Machine-learning estimates (not calculations):

1. rhombohedral BaMn2As2O8 (R-3, No. 148): ML-HSE electronic permittivity 3.2
2. Ag2IrCuGa6 (P1): ML-r²SCAN bulk modulus 101 GPa